Learned estimates of DFT results for materials that may not exist

The (100) surface of orthorhombic Al2CoTi2Si in Cmcm was studied in ML-DFT-r2SCAN, where its work function φ equals 4.26 eV.